Surrogate-model predictions

Compound; Theory; Remark; Work of separation [J/m²]
CoPt(001) (P4/mmm) on KLaTe₂(011̄2) (R3̄m); estimated r²SCAN+rVV10; this method failed a lab check: work of separation; 1.58
BaTiO₃(010) (Amm2) on KMgF₃(100) (Pm3̄m); estimated r²SCAN+rVV10; -; 0.87
InNbO₄(010) (P2/c) on Hf₂N₂S(011̄1) (P3̄m1); estimated r²SCAN+rVV10; -; 1.3
Ni(001)–SnO2-terminated cubic perovskite-structured BaSnO₃(001) interface; estimated r²SCAN+rVV10; this method failed a lab check: a work of adhesion's change between two substrates; 2.27
Pm-3m ScPt(110) on Fm-3m Ni(110); estimated r²SCAN+rVV10; -; 3.55
W(111) (Pm3̄n) on Cs₂O(0001) (R3̄m); estimated r²SCAN+rVV10; this method failed a lab check: work of separation; 1.34
Ta₂Ni(110) (I4/mcm) on Ni₃Si(100) (Pm3̄m); estimated r²SCAN+rVV10; -; 5.66
TaNi₃(001) (Pmmn) on GeO₂(101) (P4₂/mnm); estimated r²SCAN+rVV10; this method failed a lab check: work of separation; 2.55
Fm-3m ThN(100) on Fm-3m Rb2SnCl6(111); estimated r²SCAN+rVV10; this method failed a lab check: work of separation; 2.03
ZrRu(111) (Pm3̄m) on TaIr₃(111) (Pm3̄m); estimated r²SCAN+rVV10; -; 4.61
La₁₀Si₈O₃(101̄0) (P6/mmm) on Cu₃Ge(100) (Pmmn); estimated r²SCAN+rVV10; -; 2.11
ZrPtGe(100) (Pnma) on Cu₃Ge(001) (Pmmn); estimated r²SCAN+rVV10; -; 3.11
BaNbO₃(100) (Pm3̄m) on ZnAl₂Te₄(100) (I4̄); estimated r²SCAN+rVV10; this method failed a lab check: work of separation; 0.65
La(001)–TiO₂(101) (rutile type) interface; estimated r²SCAN+rVV10; this method failed a lab check: a work of adhesion's change between two substrates; 2.2
MgSc₂S₄(110) (Fd3̄m) on Sr₂SnS₄(100) (Ama2); estimated r²SCAN+rVV10; -; 1.15
Al(100) (Fm3̄m) on TiAl(101) (P4/mmm); estimated r²SCAN+rVV10; -; 3.03
Nb(110) (Im3̄m) on CaSnF₆(112̄0) (R3̄); estimated r²SCAN+rVV10; this method failed a lab check: work of separation; 2.41
W₂B(101) (I4/mcm) on CoSi₂(110) (Fm3̄m); estimated r²SCAN+rVV10; -; 4.45
Pnma NdRhO3(011) on I41/amd HfSiO4(110); estimated r²SCAN+rVV10; -; 1.77
MoP₂(010) (Cmc2₁) on MgSe(100) (Fm3̄m); estimated r²SCAN+rVV10; this method failed a lab check: work of separation; 0.34
Ta(110) (Im3̄m) on AuZn(110) (Pm3̄m); estimated r²SCAN+rVV10; -; 3.68
Mo₂B(001) (I4/mcm) on NbP(103) (I4₁md); estimated r²SCAN+rVV10; -; 4.29
Pt₂Si(112) (I4/mmm) on AlF₃(101̄4) (R3̄c); estimated r²SCAN+rVV10; this method failed a lab check: work of separation; 0.33
GdVO₄(110) (I4₁/amd) on K₃Bi(0001) (P6₃/mmc); estimated r²SCAN+rVV10; -; 0.85